Sr3Pd2Au3 in Cmcm | ML-DFT-r2SCAN | wavelength of the reflectance dip 530 nm